ML-r2SCAN+rVV10 gives Fm-3m ScS(100) on Fm-3m LiCl(100), fit 2 (remark: this method failed a lab check) a separation work of 0.31 J/m2.
ML-r2SCAN+rVV10 gives Fm-3m PbSe(100) on Pnnm OsSb2(010) (remark: this method failed a lab check) a separation work of 0.62 J/m2.
ML-r2SCAN+rVV10 gives orthorhombic Ta5B6 (111) deposited on orthorhombic GeS (100) (remark: this method failed a lab check) a separation work of 1.60 J/m2.
ML-r2SCAN+rVV10 predicts that tetragonal BaNb4O6 (100) deposited on orthorhombic Pd3B (010), fit 4 (remark: this method failed a lab check) has a separation work of 2.85 J/m2.